Machine-learning estimates for real and hypothetical materials (not simulated directly).

ML-r²SCAN+rVV10 run on Sr3Pu4PbBr18Cl6 [C2/m, #12] finished: hole mass = 7 m_e
ML-r²SCAN+rVV10 run on Si17H15NO3 [P-1] finished: hole mass = 2.4 m_e
ML-r²SCAN+rVV10 run on WOBr4 (tungsten tetrabromide oxide) [I4/m, #87] finished: hole mass = 1.8 m_e
ML-r²SCAN+rVV10 run on K2S5 (dipotassium pentasulfide) [P2_12_12_1, #19] finished: hole mass = 5 m_e
ML-r²SCAN run on K2H2As2O7 [C2/c, #15] finished: hole mass = 18 m_e
ML-r²SCAN+rVV10 run on RbBr (rubidium bromide) [Pm-3m, #221] finished: hole mass = 1.5 m_e
ML-r²SCAN+rVV10 run on C8H8O6Zn [C2/c, #15] finished: hole mass = 6 m_e
ML-HSE06 with spin-orbit coupling where it matters, averaged at 300 K, over all directions run on MgZnAl2SnTe3 [Pmc2_1, #26] finished: mean hole mass in HSE06 = 0.4 mₑ
ML-r²SCAN run on K2Cd2HF11 [C2/c, #15] finished: hole mass = 10 m_e
ML-r²SCAN run on Li6YScB4O12 [Pnma, #62] finished: hole mass = 4 m_e
ML-r²SCAN+rVV10 run on C20H10CoN12 [P-1, #2] finished: hole mass = 13 m_e
ML-r²SCAN+rVV10 run on Si15H10N2O2S [Cc, #9] finished: hole mass = 2.2 m_e
ML-r²SCAN+U run on BaSi(PO4)F2 [P21/c] finished: hole mass = 5 m_e
ML-r²SCAN+U+rVV10 run on silver manganese bromide (AgMnBr3) [C2/m, #12] finished: hole mass = 2.2 m_e
ML-r²SCAN+rVV10 run on silver lanthanum hafnium telluride (Ag3La3HfTe8) [C2/c, #15] finished: hole mass = 0.5 m_e
ML-r²SCAN+rVV10 run on C4H8N10O6 [P-1, #2] finished: hole mass = 9 m_e